Predictions of a model fitted to DFT (not simulated directly)

compound & functional & remark & estimated E_Tauc [eV] \\
\hline
amorphous Zr75Si17Sc8 oxide & ML-r2SCAN with HSE06's shift & a learned potential made the glass; this method failed a lab check & 5.25 \\
a-Ti0.86K0.14O1.79 & ML-r2SCAN with HSE06's shift & a learned potential made the glass; this method failed a lab check & 4.09 \\
a-Si0.85Bi0.15O1.925 & ML-r2SCAN with HSE06's shift & a learned potential made the glass; this method failed a lab check & 5.15 \\
a-Si0.63Zr0.28Al0.09O1.955 & ML-r2SCAN with HSE06's shift & a learned potential made the glass; this method failed a lab check & 5.83 \\
a-Zr0.89Nb0.07Pb0.04O1.995 & ML-r2SCAN with HSE06's shift & a learned potential made the glass; this method failed a lab check & 4.54 \\
a-AlTiOxNy (Al:Ti = 62:38, O:N = 72:28) & ML-r2SCAN with HSE06's shift & a learned potential made the glass; this method failed a lab check & 3.59 \\
amorphous Ge41As11Se48 & ML-r2SCAN with HSE06's shift & a learned potential made the glass; this method failed a lab check & 0.99 \\
amorphous Sb21Ga19Ge27S33 & ML-r2SCAN with HSE06's shift & a learned potential made the glass; this method failed a lab check & 0.59 \\